Learned estimates of DFT results for known or invented materials.

[ML-DFT-r2SCAN] Ba4O12Ti3Zr in No. 123: hole effective mass = 2.21 m_0
[ML-r²SCAN+rVV10] Ra2S3Sr in No. 123: hole effective mass = 0.97 m_0
[ML-DFT-r2SCAN] CaMgHgAs2 in P-3m1: hole effective mass = 0.35 m_0
[ML-DFT-r2SCAN] RbYAs2O7 in P-1: hole effective mass = 11.4 m_0
[ML-r²SCAN+rVV10] C13H14FIN2 in No. 2: hole effective mass = 8.4 m_0
[ML-DFT-r2SCAN] CaCrO6Ru in No. 163: hole effective mass = 3.8 m_0
[ML-DFT-r2SCAN] N2TeTh2 in No. 164: hole effective mass = 0.63 m_0
[ML-DFT-r2SCAN] CsClO4 (caesium perchlorate) in No. 216: hole effective mass = 8.9 m_0
[ML-r²SCAN+U] CaMnO4Zr in No. 74: hole effective mass = 4.4 m_0
[ML-r²SCAN+rVV10] C16H12Sr3N2O16 in No. 2: hole effective mass = 13.5 m_0
[ML-DFT-r2SCAN] Sr2PtZrO6 in Fm-3m: hole effective mass = 2.19 m_0
[ML-DFT-r2SCAN] CaO5PtY2 in No. 127: hole effective mass = 1.97 m_0
[ML-r²SCAN, averaged at 300 K, over all directions] Ba2Si3O8 (dibarium trisilicate) in No. 12: mean hole effective mass mh* = 3.16 m_0
[ML-r²SCAN+rVV10] BiCaIMg in No. 164: hole effective mass = 0.73 m_0
[ML-DFT-r2SCAN] Ge2N4Si in No. 74: hole effective mass = 0.96 m_0
[ML-r²SCAN+rVV10] BaSb2Te4 in No. 186: hole effective mass = 0.68 m_0
[ML-DFT-r2SCAN] F6Fr4Mg in No. 167: hole effective mass = 10.1 m_0
[ML-r²SCAN+U+rVV10] MnH2Cl4 in C2/m: hole effective mass = 3.04 m_0
[ML-r²SCAN+U] GaMoO4 in P21/c: hole effective mass = 3.6 m_0
[ML-DFT-r2SCAN] CsIn8S8Se2Sm in No. 31: hole effective mass = 1.55 m_0
[ML-r²SCAN, averaged at 300 K, over all directions] Co2CuLu3S6 in No. 60: mean hole effective mass mh* = 3.14 m_0
[ML-r²SCAN+rVV10] Br9Rb7 in No. 205: hole effective mass = 14.9 m_0
[ML-r²SCAN+rVV10] Br6Mn2Pu in No. 12: hole effective mass = 8.2 m_0
[ML-DFT-r2SCAN] Tl4Ti2(O2)2F8·H2O in No. 15: hole effective mass = 3.9 m_0
[an ML model of a calculation of effective masses (r²SCAN on HSE06's structure, without spin-orbit coupling)] N4SnY2Zn in No. 31: mean hole effective mass mh* = 1.65 m_0
[ML-r²SCAN+rVV10] Au3KRb2Sb2 in No. 166: hole effective mass = 0.50 m_0
[ML-DFT-r2SCAN] Na2SnTeO6 in P21/c: hole effective mass = 4.3 m_0
[ML-r²SCAN+rVV10] Br2I6Tl3U in No. 12: hole effective mass = 1.73 m_0
[ML-r²SCAN+rVV10] C6H7IBr3 in No. 4: hole effective mass = 5.1 m_0
[ML-r²SCAN+rVV10] Ra3Sc2Se6 in No. 139: hole effective mass = 0.73 m_0
[ML-r²SCAN+rVV10] C14H19NO in No. 7: hole effective mass = 9.6 m_0
[ML-DFT-r2SCAN] NaTaBi2As2O11 in P1: hole effective mass = 3.00 m_0